glassy Si₀.₈₂Y₀.₁₃La₀.₀₅O₁.₀₃₆N₀.₅₈₃
functional: ML-r2SCAN
remark: a learned potential made the glass
formation energy per atom (ΔEf): -2.3 eV atom⁻¹

glassy 39.8SiO₂–20.5Al₂O₃–32.5MgO–7.2TiO₂ (mol%)
functional: ML-r2SCAN
remark: a learned potential made the glass
formation energy per atom (ΔEf): -3.0 eV atom⁻¹

amorphous Ga23Se65Te12
functional: ML-r2SCAN+D3
remark: a learned potential made the glass
formation energy per atom (ΔEf): -0.3 eV atom⁻¹

amorphous Sb22Te78
functional: ML-r2SCAN+D3
remark: a learned potential made the glass
formation energy per atom (ΔEf): 0.0 eV atom⁻¹

amorphous La71Y16Sr13 oxynitride with 11% N
functional: ML-r2SCAN
remark: a learned potential made the glass
formation energy per atom (ΔEf): -2.9 eV atom⁻¹

glassy 75TeO₂–25Sc₂O₃ (mol%)
functional: ML-r2SCAN
remark: a learned potential made the glass
formation energy per atom (ΔEf): -2.1 eV atom⁻¹

glassy S₃₀Sb₃₂Se₃₈
functional: ML-r2SCAN+D3
remark: a learned potential made the glass
formation energy per atom (ΔEf): -0.1 eV atom⁻¹

amorphous La54Ti30As16 oxide
functional: ML-r2SCAN
remark: a learned potential made the glass
formation energy per atom (ΔEf): -3.2 eV atom⁻¹